Ge₂Sb₂Te₅(0001)/Ta₂O₅(100) interface by ML-r²SCAN+rVV10 (remark: this method failed a lab check) => separation work 0.32 J/m²
PdSn contact to AlN(0001) by ML-r²SCAN with HSE06 band edges (remark: this method failed a lab check) => n-type barrier height 2.56 eV